Machine-learning estimates, not calculations

ferroelectric orthorhombic HfO$_{2}$, aluminum dopant on a hafnium site next to copper in an interstitial position (Al$_\text{Hf}$–Cu$_\text{i}$); ML-estimated HSE06; E$_{bind}$ (> 0 is attractive) for Fermi level at the host's own trapped hole's level: 0.88 eV
4H-SiC [P6$_{3}$mc, #186], titanium dopant on a carbon site next to oxygen in an interstitial position (Ti$_\text{C}$–O$_\text{i}$); ML-HSE06; E$_{bind}$ (> 0 is attractive) for (Ti$_\text{C}$–O$_\text{i}$)$^{×}$ from Ti$_\text{C}^{×}$ + O$_\text{i}^{×}$: 1.11 eV